Compound, Symmetry, Method, Remark, top zone-centre optical mode [cm-1]
Mn4TaTe4, P-1, ML-r2SCAN, without LO-TO splitting, 236
Na5Bi4Ge4O16F, I-4, ML-r2SCAN, without LO-TO splitting, 814